Machine-learning estimates, not calculations

Q: What does surrogate HSE06 give for S_N + V_N complex in charge state -2 in orthorhombic Si2N2O?
A: The long-range migration barrier is 4.94 eV.

Q: What does estimated HSE06 give for vacancy-assisted Ni on Zr sites (with V_Zr) carrying total charge +2 in ZrO2 (P42/nmc) (tetragonal)?
A: The energy barrier for diffusion (excluding formation) is 3.45 eV.